Calculated results with some random noise added

HfZrO4 (HZO) [Pc], H interstitial defect adjacent to a W dopant on a Hf site (H_i–W_Hf), alloy with ordered site occupancy | approximate HSE06 (remark: some electrons of W_Hf–H_i(-3) may be the host's own) | (-2/-3) CTL above the VBM 4.7 eV
monoclinic HfO2 [P21/c], interstitial Cu | approximate HSE06 | (+1/-1) CTL above the VBM 4.72 eV
sapphire (alumina), Al vacancy adjacent to a Ca dopant on an Al site (VAl–CaAl) | approximate HSE06 (remark: Ca_Al–v_Al(+1) can rearrange into a lower defect; a lower state of Ca_Al–v_Al(+1) may be missing; Ca_Al–v_Al(0) can rearrange into a lower defect; Ca_Al–v_Al can rearrange into a lower defect) | (+1/0) CTL above the VBM 1.31 eV
wurtzite aluminum nitride, N interstitial adjacent to a Zr dopant on an Al site (N_i–Zr_Al) | approximate HSE06 | (+2/+1) CTL above the VBM 0.46 eV